A fitted model's guesses for possibly hypothetical materials (not simulated directly):

ML-r2SCAN predicts that monoclinic Al7Rh4La3 (C2/m) has a plasma frequency of 3.14 eV. ML-r²SCAN and r²SCAN+rVV10 predicts that monoclinic CsTiO10N3 (P2_1) has an electronic permittivity of 2.65. ML-r2SCAN predicts that tetragonal InMnF4 (I4_1/amd) has a formation energy of -2.62 eV/atom. ML-r2SCAN gives a neutral Y vacancy defect (VY) in orthorhombic Y3SbO7 (Cmcm) (Y-rich growth conditions) a formation energy of 13.38 eV. ML-r²SCAN with HSE06 band edges gives W in contact with diamond(111) (remark: this method failed a lab check) an electron barrier of 4.34 eV. ML-r²SCAN on a learned potential's paths predicts that Pb hopping between interstitial positions in monoclinic UYPb2S6 (Cc) (ion charge: 2, path: the easiest) has a migration barrier of 0.49 eV. ML-r²SCAN with HSE06's shift gives strontium phosphorus boron oxide glass (Sr0.66P0.17B0.17O1.34) (remark: a learned potential made the glass; this method failed a lab check) a predicted Tauc gap of 5.29 eV. ML-r²SCAN with HSE06 band edges predicts that RhTe2 on AlN(000-1) (remark: this method failed a lab check) has an electron barrier of 3.63 eV.